Estimates, from a fitted model

Table. ML-estimated coefficient of thermal conductivity [W/(m K)].
CoHg 19.9
R-3m RbBiTe2 0.70
Zn0.45Be0.55Se 8.9
Pb0.84Cd0.16F2 0.77
MnAsSe3 3.41
Ba0.24Cu0.76O 4.21
CoGe2 33.5
Rb6Sc2Ti2Cr3O19 1.73